Calculated results with some random noise added

Q: What does approximate HSE06 give for the Nb_Hf-Sr_Hf pair in monoclinic HfO2 (remark: the host may rearrange around Nb_Hf–Sr_Hf(+1); the host may rearrange around Sr_Hf(0))?
A: The fixed-charge binding energy (q = +1) is 0.38 eV.